# Approximate values from a learned model for possibly hypothetical materials

1. ordered CsTe₀.₅S₁.₅ (001) (P2₁/c, #14): ML-r2SCAN+rVV10 ionization potential 4.67 eV
2. AlLa₃Sb₂O₁₁ (010) (Pc, #7): ML-r2SCAN ionization potential 6.25 eV
3. Al₆Zn₄O₁₃ (100) (I-43m, #217): ML-r2SCAN+rVV10 ionization potential 6.47 eV
4. MgAc₂SiO₆ (10-14) (R-3, #148): ML-r2SCAN ionization potential 6.03 eV
5. Bi₂O₆Se (10-1) (C2/c, #15): ML-r2SCAN+rVV10 ionization potential 6.38 eV
6. Li4Al2GaB2O9 (P42/nmc), (102) surface: ML-r2SCAN ionization potential 3.91 eV
7. NaSbTe₂ (110) (Imm2, #44): ML-r2SCAN ionization potential 4.71 eV
8. NiH10As4O16 (P1), (1-12) surface: ML-r2SCAN+U ionization potential 7.48 eV
9. KGaH4 (Pnma), (001) surface: ML-r2SCAN ionization potential 6.73 eV
10. Bi₂YTl₃Se₆ (11-1) (C2/m, #12): ML-r2SCAN+rVV10 ionization potential 4.85 eV
11. CdK₂Ge₂O₆ (310) (C222₁, #20): ML-r2SCAN ionization potential 5.34 eV
12. NiSn₃CuO₈ (1-10) (P-1, #2): ML-r2SCAN ionization potential 6.19 eV
13. BiInO₃ (211) (Fd-3m, #227): ML-r2SCAN ionization potential 5.43 eV
14. ZnBa₂As₂ (11-21) (P3m1, #156): ML-r2SCAN ionization potential 3.07 eV
15. Ga₂Ra₃Ge₄O₁₄ (10-10) (P321, #150): ML-r2SCAN ionization potential 5.75 eV
16. AgKSe (10-11) (P6₃/mmc, #194): ML-r2SCAN ionization potential 3.50 eV